To the reader: each result here is what a machine-learned model estimates the named functional would give, not a calculation or measurement. Some random noise has been added.

The ML-hybrid DFT (HSE06) result for the attachment energy (one extra neutral interstitial joining a neutral cluster, positive if bound) of the complex formed when one Pd atom in an interstitial position joins a dopant-vacancy complex of composition Sb3V in Ge is about 2.4 eV.
The entry for the Al interstitial held at the vacancy-dopant cluster Zn4V in α-germanium records the ML-hybrid DFT (HSE06) sequential binding energy (energy with which the preformed neutral cluster holds one further neutral interstitial) as 2.9 eV.
ML-hybrid DFT (HSE06) E_bind (neutral defects, positive = bound) for the Ba-Te pair (BaGe–TeGe) in germanium: 2.3 eV.
Density functional theory with ML-hybrid DFT (HSE06) puts the pairing energy for neutral defects (isolated defects minus complex) for the Cu$_\text{Ge}$-Se$_\text{Ge}$ complex in zinc-blende Si$_{0.5}$Ge$_{0.5}$ (ordered alloy) at 1.5 eV.
When the F interstitial neighboring the Nb interstitial in Si is treated with ML-hybrid DFT (HSE06), the binding energy (positive if they attract) (between neutral defects) is 1.05 eV.
Our ML-hybrid DFT (HSE06) estimate of the E_bind (> 0 is attractive) for neutral defects for a boron–boron defect pair (B_Si–Bᵢ) in zinc-blende Si₀.₅Ge₀.₅ (ordered alloy) is 2.1 eV.
Result for the Ru_Ge–Sr_Ge complex in Ge, ML-hybrid DFT (HSE06) level, pair binding energy for neutral defects (positive means attraction): about 1.1 eV.
